Estimates for ideal, clean interfaces

When the cubic AlP(111)B/rhombohedral RbHoS2(0001) interface is calculated with ML-r2SCAN+rVV10, the work of separation is 0.26 J/m².
When P4/mmm SrNb4O6(001) on Fm-3m Au(100) is calculated with ML-r2SCAN+rVV10, the work of separation is 1.76 J/m².
When the TiSi2(001) [Fddd]/antifluorite Li2O(111) interface is calculated with ML-r2SCAN+rVV10 (remark: this method failed a lab check: work of separation), the work of separation is 0.73 J/m².
When Im-3m Fe(111) on Pnnm InS(010) is calculated with ML-r2SCAN+rVV10 (remark: this method failed a lab check: work of separation), the work of separation is 2.51 J/m².
When the rutile RuO2(100)/tetragonal CuInS2(110) interface is calculated with ML-r2SCAN+rVV10 (remark: this method failed a lab check: work of separation), the work of separation is 0.87 J/m².
We ran ML-r2SCAN+rVV10 on the hexagonal La(0001)/tetragonal TaP(103) interface and found that its work of separation is 2.87 J/m².
When the fcc Rh(110)/cubic MgPd(100) interface is calculated with ML-r2SCAN+rVV10, the work of separation is 3.35 J/m².
We ran ML-r2SCAN+rVV10 on the tetragonal BaWO4(001)/rhombohedral NaLuS2(10-14) interface and found that its work of separation is 0.88 J/m².
When the β-Mn-type Mo3Al2C(100)/rhombohedral FeBO3(10-14) interface is calculated with ML-r2SCAN+rVV10 (remark: this method failed a lab check: work of separation), the work of separation is 1.96 J/m².
When P42/mnm CoGa3(100) on P213 RhSi(110) is calculated with ML-r2SCAN+rVV10, the work of separation is 2.63 J/m².
We ran ML-r2SCAN+rVV10 on the cubic LaRu2(111)/C15 YPt2(111) interface and found that its work of separation is 3.67 J/m².
When the ZrSi2-type HfGe2(010)/rhombohedral PdCoO2(01-12) interface is calculated with ML-r2SCAN+rVV10, the work of separation is 2.97 J/m².
When the cubic YSb(100)/cubic KCl(110) interface is calculated with ML-r2SCAN+rVV10 (remark: this method failed a lab check: work of separation), the work of separation is 0.39 J/m².
When the tetragonal Ni2B(211)/orthorhombic CrSBr(001) interface is calculated with ML-r2SCAN+rVV10 (remark: this method failed a lab check: work of separation), the work of separation is 0.37 J/m².
We ran ML-r2SCAN+rVV10 on the orthorhombic Ag3PS4(100)/cubic Rb2PtCl6(110) interface and found that its work of separation is 0.3 J/m².
We ran ML-r2SCAN+rVV10 on the cubic TiIr3(110)/C15 MgCu2(110) interface and found that its work of separation is 4.56 J/m².